Surrogate-model predictions

Crystal, Functional, Remark, Work of separation [J/m²]
SrS2(001)/PbS(100) stack, ML-predicted r2SCAN+rVV10, -, 0.37
Fm-3m Co2FeAl(110) on P4/nmm LaCuOS(102), ML-predicted r2SCAN+rVV10, this method failed a lab check: work of separation, 1.47